Surrogate-model predictions

[ML-predicted r2SCAN+rVV10] hexagonal NdGa2(10-11) covered by WC-type ZrTe(10-10): interface separation energy = 1.1 J m-2